- CoAl(110) on NbB(010) (CrB structure): ML-r2SCAN+rVV10 (remark: this method failed a lab check) interface separation energy 4.16 J/m2